# Values estimated by a neural network for materials that may not exist

Calculations on Zr4Zn9Cu3 (P-1) with ML-DFT (r2SCAN) yield a bulk modulus of 119 GPa.

With an ML model of the study of adsorption in HSE06 (starting from r²SCAN's structures), we obtain for a (111)-oriented Co$_{2}$TiSi surface (Fm$\bar{3}$m) an adsorption energy of H by HSE06 of -0.91 eV.

With ML-r²SCAN+rVV10, we obtain for Cs$_{4}$RhAc$_{3}$S$_{8}$ (R$\bar{3}$m) an electron effective mass of 0.96 electron masses.

With ML-DFT (r2SCAN), we obtain for a dilute Rh solute in In (I41/amd) a heat of solution from its element of -0.23 eV.

Calculations on amorphous Ca$_{0.7}$La$_{0.3}$O$_{2.2}$ on a 4H-SiC substrate with ML-r²SCAN with hybrid band edges (remark: a learned potential made the glass; this method failed a lab check) yield an electron barrier of 0.27 eV.

With ML-r²SCAN+U on a learned potential's paths, we obtain for Tl vacancy migration in Tl$_{3}$Zn$_{2}$MnF$_{9}$ (P$\bar{3}$m1) (ion charge: 1, path: the easiest) a migration barrier of 1.38 eV.

Calculations on YMg$_{4}$Ag (Pmma) with ML-DFT (r2SCAN) yield a predicted band gap of 0.00 eV.

With ML-r²SCAN+rVV10, we obtain for a Cd(10$\bar{1}$0) contact to single-layer PdSe$_{2}$ a unrelaxed work of separation of 0.51 J/m².

Calculations on K(110) on top of In$_{2}$O$_{3}$(01$\bar{1}$2) (corundum structure) with ML-r²SCAN+rVV10 with HSE06 band edges yield an electron barrier of -0.62 eV.

With ML-r²SCAN+U, we obtain for Rb$_{2}$Co$_{2}$MoS$_{6}$ (Cm) an electron effective mass of 4.8 electron masses.

Calculations on KReO$_{4}$ (P2$_{1}$/c) with ML-DFT (r2SCAN) yield an electronic permittivity of 2.60.

With ML-DFT (r2SCAN), we obtain for TlH3F4 (R-3c) a hole mass of 1.65 m_e.

With ML-r²SCAN+rVV10 with HSE06 band edges, we obtain for Cl on Na's site in NaTl2InCl6 (P3m1) (in the growth that favours it most) (remark: further charges may be stable) a formation energy with Fermi level in mid gap of 1.21 eV.

With ML-DFT (r2SCAN), we obtain for a dilute Ir solute in Cu (I$\bar{4}$3m) a heat of solution from its element of 0.32 eV.

Calculations on In0.5625Ga0.4375As/In0.25Al0.75As0.3125Sb0.6875 on InAs(001) with ML-HSE06+SOC (remark: this method failed a lab check) yield a hole barrier from the first layer into the second of -0.03 eV.

With ML-hybrid DFT (HSE06), we obtain for Rb2Eu2Sb6Se5S7 (P1) an electronic permittivity of 7.27.

With ML-DFT (r2SCAN), we obtain for Cs2Sr2SbP (P-6m2) a shear modulus of 10.6 GPa.

Calculations on Zn$_{0.8}$Te$_{0.2}$O$_{1.2}$ glass with ML-DFT (r2SCAN) (remark: a learned potential made the glass) yield a static dielectric constant of 14.2.

With ML-DFT (r2SCAN), we obtain for a neutral vacancy on the S sublattice (V$_{S}$) in ZnAl$_{4}$As$_{4}$S (R3m) (at the S-rich extreme) a formation energy of 4.23 eV.

Calculations on Dion–Jacobson layered perovskite CsLaNb$_{2}$O$_{7}$ with ML-DFT (r2SCAN) yield an electronic permittivity by r2SCAN of 4.31.

With ML-r²SCAN with HSE06 band edges, we obtain for Au on Cd's site in MgCdAu4O8 (C2) (remark: further charges may be stable) a transition level above valence band (0/-1) of 2.04 eV.

With ML-DFT (r2SCAN), we obtain for PbB$_{4}$O$_{7}$ (Pmn2$_{1}$) (at a temperature of 300 K) an isotopically pure lattice thermal conductivity of 9.6 W/(m K).

With ML-DFT (r2SCAN), we obtain for a (110)-oriented La$_{2}$PbGe$_{2}$ surface (P4/mbm) a work function of 3.33 eV.

With ML-DFT (r2SCAN), we obtain for Hf$_{5}$Zr$_{2}$N$_{2}$ (P1) (remark: without LO-TO splitting) a highest zone-center phonon of 521 cm⁻¹.